Surrogate-model predictions for real and hypothetical materials

We ran ML-r2SCAN on orthorhombic GaGeHfZn (Pmmm, #47) and found that its bulk over shear modulus is 2.16.